Machine-learning estimates, not calculations

With estimated r²SCAN+rVV10, we obtain for body-centered tetragonal In(110) on hexagonal ZnO(11-20) (remark: this method failed a lab check: work of separation) an ideal work of separation (W_sep) of 1.09 J/m^2.
With estimated r²SCAN+rVV10, we obtain for hexagonal Li3P(10-10) on rhombohedral BiI3(01-12) an ideal work of separation (W_sep) of 0.76 J/m^2.
With estimated r²SCAN+rVV10, we obtain for tetragonal ZnF2(101) on anti-PbCl2-type Cs2S(101) an ideal work of separation (W_sep) of 0.51 J/m^2.
Calculations on cubic LaN(100) on tetragonal SnO2(101) with estimated r²SCAN+rVV10 yield an ideal work of separation (W_sep) of 2 J/m^2.
With estimated r²SCAN+rVV10, we obtain for rhombohedral MoS2(0001) on 2H-AgAlO2(10-10) an ideal work of separation (W_sep) of 0.43 J/m^2.
With estimated r²SCAN+rVV10, we obtain for orthorhombic YCuS2(100) on tetragonal Ba3In2O6(001) an ideal work of separation (W_sep) of 0.64 J/m^2.
Calculations on P6/mmm YSi2(11-20) on P63/mmc Er(0001) with estimated r²SCAN+rVV10 yield an ideal work of separation (W_sep) of 2.58 J/m^2.
Calculations on fcc Al(111) on columbite MgNb2O6(010) with estimated r²SCAN+rVV10 (remark: this method failed a lab check: work of separation) yield an ideal work of separation (W_sep) of 1.14 J/m^2.
With estimated r²SCAN+rVV10, we obtain for rhombohedral PtTe(0001) on SnSe(100) (Pnma) (remark: this method failed a lab check: work of separation) an ideal work of separation (W_sep) of 0.44 J/m^2.
Calculations on cubic TiRu(100) on α-Pt2Si(112) with estimated r²SCAN+rVV10 yield an ideal work of separation (W_sep) of 4.08 J/m^2.
With estimated r²SCAN+rVV10, we obtain for hexagonal Co(10-11) on cubic HoTe(100) an ideal work of separation (W_sep) of 2.13 J/m^2.
Calculations on bcc Na(110) on hexagonal Nb2AlC(10-10) with estimated r²SCAN+rVV10 yield an ideal work of separation (W_sep) of 0.87 J/m^2.
With estimated r²SCAN+rVV10, we obtain for scheelite-structured BaWO4(101) with a CuAu(101) overlayer (remark: this method failed a lab check: a work of adhesion's change between two substrates) a separation work of 0.51 J/m^2.
With estimated r²SCAN+rVV10, we obtain for tetragonal AlInP2(100) [zincblende (110)] on InSe(0001) (P-6m2) an ideal work of separation (W_sep) of 0.21 J/m^2.
With estimated r²SCAN+rVV10, we obtain for hexagonal WC(11-20) on orthorhombic antiperovskite Sr3SiO(100) (remark: this method failed a lab check: work of separation) an ideal work of separation (W_sep) of 1.93 J/m^2.
Calculations on rhombohedral Ti8C5(01-15) on hexagonal TiB2(0001) with estimated r²SCAN+rVV10 yield an ideal work of separation (W_sep) of 4.78 J/m^2.
Calculations on monoclinic Ir4Si5(001) on hexagonal Sc2O2S(0001) with estimated r²SCAN+rVV10 (remark: this method failed a lab check: work of separation) yield an ideal work of separation (W_sep) of 2.14 J/m^2.
With estimated r²SCAN+rVV10, we obtain for cubic AlP(110) on rhombohedral Sb2Te3(0001) an ideal work of separation (W_sep) of 0.27 J/m^2.
With estimated r²SCAN+rVV10, we obtain for fcc Co(110) on delafossite PtCoO2(0001) an ideal work of separation (W_sep) of 5.58 J/m^2.
With estimated r²SCAN+rVV10, we obtain for Pm-3m TmIn3(110) on R-3 Pd20Te7(11-20) an ideal work of separation (W_sep) of 2.59 J/m^2.
Calculations on Rh(001) on Ti-ended Ti3AlC2(0001) (312 MAX structure) with estimated r²SCAN+rVV10 (remark: this method has passed no lab check, and failed one on pairs that react) yield a separation work of 6.29 J/m^2.
With estimated r²SCAN+rVV10, we obtain for tetragonal Ni2B(110) on orthorhombic TiSi(001) an ideal work of separation (W_sep) of 3.76 J/m^2.
With estimated r²SCAN+rVV10, we obtain for Fm-3m TbAs(100) on I-42d AgGaSe2(101) (remark: this method failed a lab check: work of separation) an ideal work of separation (W_sep) of 0.63 J/m^2.
Calculations on I4/mcm Mo2B(211) on R32 Ni3S2(10-11) with estimated r²SCAN+rVV10 yield an ideal work of separation (W_sep) of 3.04 J/m^2.
With estimated r²SCAN+rVV10, we obtain for orthorhombic SrHfO3(101) on hexagonal LaSeF(10-10) an ideal work of separation (W_sep) of 1.1 J/m^2.
With estimated r²SCAN+rVV10, we obtain for cubic Ir(110) on cubic CsHgF3(100) (remark: this method failed a lab check: work of separation) an ideal work of separation (W_sep) of 2.41 J/m^2.
Calculations on cubic SrSe(100) on cubic BP(110) with estimated r²SCAN+rVV10 yield an ideal work of separation (W_sep) of 0.41 J/m^2.
Calculations on hexagonal NbB2(11-20) on fcc Ag(110) with estimated r²SCAN+rVV10 yield an ideal work of separation (W_sep) of 2.37 J/m^2.
With estimated r²SCAN+rVV10, we obtain for fluorite-type NiSi2(111) on orthorhombic MoP2(111) an ideal work of separation (W_sep) of 1.95 J/m^2.
With estimated r²SCAN+rVV10, we obtain for cubic FeCo(110) on rutile RuO2(100) an ideal work of separation (W_sep) of 3.2 J/m^2.
With estimated r²SCAN+rVV10, we obtain for fcc Rh(110) on orthorhombic FeP2(001) (remark: this method failed a lab check: work of separation) an ideal work of separation (W_sep) of 4.19 J/m^2.
With estimated r²SCAN+rVV10, we obtain for orthorhombic InS(101) on rhombohedral CaSnF6(01-12) an ideal work of separation (W_sep) of 0.4 J/m^2.